# Approximate values from a learned model for materials that may not exist (not first-principles results)

When BaPd₂AsP in I4/mmm, no. 139 is calculated with ML-r2SCAN, the elastic stiffness C33 is 143 GPa.
When CdIn₄Ga₂S₈ in Cmc2₁, no. 36 is calculated with ML-r2SCAN+rVV10, the elastic stiffness C33 is 62 GPa.
We ran ML-r2SCAN on TaZr₂Mo in Immm, no. 71 and found that its elastic stiffness C33 is 228 GPa.
We ran ML-r2SCAN on K₃IrO₄ in P1̄, no. 2 and found that its elastic stiffness C33 is 73 GPa.